Neural-network predictions for materials that may not exist:

ML-r2SCAN+rVV10 and r2SCAN run on As2 Ca2 Mg1 (Cmc21) finished: effective longitudinal optical phonon frequency = 30 meV
ML-r2SCAN+rVV10 shifted to the HSE06 gap run on Sn3Te2H2 (C2/m) finished: optical birefringence (λ → ∞) = 0.8
ML-DFT (r2SCAN) run on O7 Te1 Ti2 (Pa-3) finished: Debye temperature = 575 K
ML-DFT (r2SCAN) run on SmY4SiSeS3 (P2/m) finished: shear sound velocity = 3.2 km s⁻¹